Approximate values from a learned model

crystal; symmetry; method; electron effective mass m* [m_e]
RaS3; P-421m; ML-r2SCAN+rVV10; 0.76
K2Cu2Pt3S8; C2/m; ML-r2SCAN+rVV10; 0.71
Bi₃SbTe₆; P2₁/m; ML-r2SCAN+rVV10; 0.28
Cs₄AmO₅; I4; ML-DFT-r2SCAN; 19.3
Tl2CsBr2Cl2; Pmm2; ML-r2SCAN+rVV10; 1.29
ordered AgIn₀.₅Al₀.₅Se₂; I-4; ML-r2SCAN+rVV10; 0.134
Mg₂Sc₄Si₅O₁₈; Cccm; ML-DFT-r2SCAN; 3.7
BaCoH₃; Pm-3m; ML-DFT-r2SCAN; 1.04
CaMnOS; P6₃mc; ML-DFT-r2SCAN; 1.76
CsAgBaCl4; P21/m; ML-r2SCAN+rVV10; 0.50
Sc₃BSe₆; Pm; ML-r2SCAN+rVV10; 0.89
K2LaYSe4O16; P1; ML-DFT-r2SCAN; 0.74
GaYAg2F8; P-1; ML-DFT-r2SCAN; 0.57
KAu₃Hf₂O₆; C2/m; ML-DFT-r2SCAN; 0.62
C₆H₇BrO₄; P2₁; ML-r2SCAN+rVV10; 7.2
RbPd₂Se₃; R-3m; ML-r2SCAN+rVV10; 0.37
Be₄Al₇CrO₁₆; Pm; ML-r2SCAN+U; 16.5
La₃FeCuGe₂S₁₁; C2; ML-DFT-r2SCAN; 7.5
Sr3ZnIrO6; C2/c; ML-DFT-r2SCAN; 6.9
KSr7PuGe7I35F6; C2; ML-r2SCAN+U; 8.7
BiNb₇O₁₉; P-6c2; ML-DFT-r2SCAN; 3.5
LiBaSb; P6₃/mmc; ML-r2SCAN+rVV10; 0.43
MoTeO6; P21; ML-HSE06 with spin-orbit coupling where it matters, over all directions; 0.78
W₂MoS₆; P-6m2; ML-r2SCAN+rVV10; 0.69
RbCsGa2Br8; R-3; ML-r2SCAN+rVV10; 0.47
FeRbSnO₆; P4₂nm; ML-r2SCAN+U; 6.4
CsZnPuS3; Cmcm; ML-r2SCAN+rVV10; 7.4
KSbAlF₆; C2; ML-DFT-r2SCAN; 3.2
NaU(AsO₄)₂; R-3; ML-r2SCAN+U; 8.1
RbGaAs₂O₇; P-1; ML-DFT-r2SCAN; 0.45
Ac₄La₃GdH₂₄; I-43m; ML-DFT-r2SCAN; 1.50
CrTiMoO₈; P2₁/m; ML-r2SCAN+rVV10; 1.81